Surrogate-model predictions

{"compound": "orthorhombic Cu3Al (100) grown on orthorhombic Ni2Si (101)", "method": "ML-estimated r²SCAN+rVV10", "work of interfacial separation [J/m2]": 3.53}
{"compound": "Fm-3m ErSb(100) on F-43m NiMnSb(110)", "method": "ML-estimated r²SCAN+rVV10", "work of interfacial separation [J/m2]": 1.51}
{"compound": "Pm-3m TiRe(100) on Fm-3m NbN(100)", "method": "ML-estimated r²SCAN+rVV10", "work of interfacial separation [J/m2]": 6.7}
{"compound": "Ca(001) on OsO2(110) (rutile structure)", "method": "ML-estimated r²SCAN+rVV10", "remark": "this method has passed no lab check, and failed one on pairs that react", "work of separation (WoS) [J/m2]": 3.31}
{"compound": "tetragonal ZnIn2Te4 (100) grown on tetragonal Cu2HgSiTe4 (001)", "method": "ML-estimated r²SCAN+rVV10", "work of interfacial separation [J/m2]": 0.49}
{"compound": "hexagonal Ti (0001) grown on cubic Rh (100)", "method": "ML-estimated r²SCAN+rVV10", "work of interfacial separation [J/m2]": 6.57}
{"compound": "orthorhombic Sb2S3 (100) grown on monoclinic GdTaO4 (001)", "method": "ML-estimated r²SCAN+rVV10", "work of interfacial separation [J/m2]": 0.37}
{"compound": "cubic TaC (100) grown on hexagonal Re (10-10)", "method": "ML-estimated r²SCAN+rVV10", "work of interfacial separation [J/m2]": 3.64}
{"compound": "tetragonal Mo2N (101) grown on orthorhombic TiSi (110)", "method": "ML-estimated r²SCAN+rVV10", "work of interfacial separation [J/m2]": 4.41}
{"compound": "cubic LaPb3 (110) grown on cubic Cu (110)", "method": "ML-estimated r²SCAN+rVV10", "work of interfacial separation [J/m2]": 2.18}
{"compound": "cubic HfRu (110) grown on cubic InSb (110)", "method": "ML-estimated r²SCAN+rVV10", "remark": "this method failed a lab check: work of separation", "work of interfacial separation [J/m2]": 2.12}
{"compound": "Fm-3m Co2FeAl(100) on Pnnm In4Se3(010)", "method": "ML-estimated r²SCAN+rVV10", "remark": "this method failed a lab check: work of separation", "work of interfacial separation [J/m2]": 1.49}
{"compound": "Fm-3m Cs2GeF6(110) on R-3 Ba2BiSbO6(01-12)", "method": "ML-estimated r²SCAN+rVV10", "work of interfacial separation [J/m2]": 0.47}
{"compound": "hexagonal Be (0001) grown on cubic Ti3AlN (111)", "method": "ML-estimated r²SCAN+rVV10", "work of interfacial separation [J/m2]": 3.79}
{"compound": "cubic VRh3 (111) grown on cubic SrF2 (111)", "method": "ML-estimated r²SCAN+rVV10", "remark": "this method failed a lab check: work of separation", "work of interfacial separation [J/m2]": 0.72}
{"compound": "hexagonal LiNbO2 (0001) grown on orthorhombic Ca2GeO4 (010)", "method": "ML-estimated r²SCAN+rVV10", "work of interfacial separation [J/m2]": 1.51}